At the ML model of the study of adsorption in HSE06+D4 (starting from r2SCAN's structures) level, a (10-10)-oriented surface of Ti$_3$Al$_2$N$_4$ in P-3m1, #164 shows a HSE06-D4 E$_{ad}$ of Cl of -2.56 eV. At the ML-RPBE level, a (1 0 0)-oriented surface of Bi$_7$ZnHf$_3$ in Pmm2, #25 shows a N adsorption energy (RPBE) of -0.84 eV. At the ML-DFT-r2SCAN level, a (2 1 1)-oriented surface of Al$_3$TiC in Ibam, #72 shows a ΔE_H* (r2SCAN) of -0.62 eV. According to ML-RPBE, the (201) surface of WRu3 in P21 has an O adsorption energy (RPBE) of -0.87 eV. At the ML-RPBE level, the (201) surface of Al2Pd5Au in Pbam shows a H adsorption energy (RPBE) of -0.35 eV. According to ML-RPBE, a (3 1 1)-oriented surface of praseodymium in Fm-3m, #225 has an O adsorption energy (RPBE) of -2.98 eV. According to an ML model of the study of adsorption in HSE06+D4 (starting from r2SCAN's structures), a (1 1 5)-oriented surface of Ru$_2$MnV in P4/mmm, #123 has a ΔE$_{ads}$(CO) at the HSE06-D4 level of -2.43 eV. According to an ML model of the study of adsorption in HSE06 (starting from r2SCAN's structures), a (1 1 1)-oriented surface of Zn$_2$CoNi in P4/mmm, #123 has an adsorption energy E$_{ads}$ of H at the HSE06 level of -0.75 eV. At the ML model of the study of adsorption in HSE06+D4 (starting from r2SCAN's structures) level, the (31-2) surface of ZrWO4 in C2/m shows a ΔE$_{ads}$(OH) at the HSE06-D4 level of -1.22 eV. According to ML-DFT-r2SCAN, a (1 1 0)-oriented surface of MoNi$_4$Co$_2$V$_3$C$_2$ in Pmm2, #25 has a ΔE_S* (r2SCAN) of -2.94 eV. According to ML-RPBE, a (1 1 1)-oriented surface of AuIr$_4$Nb$_5$ in P4/mmm, #123 has a S adsorption energy (RPBE) of -2.71 eV. According to ML-DFT-r2SCAN, the (201) surface of ZrFeMoW2 in P4/mbm has a ΔE_N* (r2SCAN) of -2.60 eV. At the ML-DFT-r2SCAN level, a (1 0 -2)-oriented surface of CdAl$_2$LaSrBO$_8$ in P2$_1$/m, #11 shows a ΔE_H* (r2SCAN) of 0.14 eV. At the ML-RPBE level, a (1 1 0)-oriented surface of Sc$_4$N$_3$Te in Cmmm, #65 shows an O adsorption energy (RPBE) of -1.46 eV. At the ML-DFT-r2SCAN level, a (0001)-oriented surface of AgLi$_2$As in P6$_3$/mmc, #194 shows a ΔE_O* (r2SCAN) of 0.52 eV. According to an ML model of the study of adsorption in HSE06+D4 (starting from r2SCAN's structures), a (1 1 0)-oriented surface of Zr$_2$C$_3$NO$_{10}$ in I-4, #82 has a HSE06-D4 E$_{ad}$ of F of 0.91 eV. According to an ML model of the study of adsorption in HSE06 (starting from r2SCAN's structures), a (1 0 -1)-oriented surface of HfZnO$_3$ in P-1, #2 has an E$_{ads}$ of OH (HSE06) of 2.03 eV. At the ML-RPBE level, a (01-12)-oriented surface of Al$_3$Zn$_2$CuO$_8$ in R-3m, #166 shows an E$_{ads}$ of OOH (RPBE) of 3.85 eV. According to an ML model of the study of adsorption in HSE06+D4 (starting from r2SCAN's structures), a (2 0 1)-oriented surface of AgGa$_{36}$Zr$_7$Ca$_6$ in P-1, #2 has a ΔE$_{ads}$(OH) at the HSE06-D4 level of -1.32 eV. According to ML-BEEF-vdW, on RPBE's structures, a (0 0 1)-oriented surface of In$_6$IrMn in Cmmm, #65 has an energy of adsorption E$_{ad}$ of hydrogen at the BEEF-vdW level of -0.21 eV. At the ML-DFT-r2SCAN level, the (100) surface of CaY2CSb in P4/mmm shows a ΔE_H* (r2SCAN) of -1.11 eV. According to ML-RPBE, a (1 0 -1)-oriented surface of Mn$_2$Cr$_2$TbAs$_4$ in C2/m, #12 has an O adsorption energy (RPBE) of -0.19 eV. At the ML-DFT-r2SCAN level, a (3 1 -1)-oriented surface of SnPt$_2$Ca$_8$ in C2/m, #12 shows a ΔE_H* (r2SCAN) of -0.79 eV. At the ML-RPBE level, a (0 0 1)-oriented surface of CuNi$_3$Ge in Cmcm, #63 shows an O adsorption energy (RPBE) of 0.54 eV.